Estimates, from a fitted model

# ML-estimated formation enthalpy [eV/atom]; ML-estimated bulk modulus [GPa]; ML-estimated highest optical phonon frequency [cm⁻¹]; ML-estimated atomic volume [Å³]
Pb2Ni = -0.02, 71, 150, 21.4
GaSeF7 = -2.2, 17.6, 736, 14.10
CoMoH2O5 = -1.5, 52, 2294, 11.08
LaCd4 [Cmcm] = -0.30, 54, 154, 24.9
NiTl2Cl4 = -1.1, 20.4, 306, 26.9
Al3Pd7 [C2/m] = -0.78, 172, 315, 14.31
GdIr = -0.70, 115, 164, 20.5
BaAuSN = -0.76, 44.1, 824, 22.6
RuCo2Sn = -0.04, 211, 220, 13.71
P2SeTe2 = -0.01, 33.1, 350, 25.8
ZnSb2Br12 = -0.65, 9.7, 285, 35.2
DyNb3O9 = -3.1, 147, 914, 12.36
monoclinic SrFe4O7 [No. 15] = -2.0, 129, 773, 12.80
Rh2C2 = 0.15, 253, 787, 10.34
Mg9Sb3As11 = -0.42, 48.5, 306, 23.4
Ti0.779Se0.041Ta0.1Al1.08 = -0.43, 117, 378, 16.25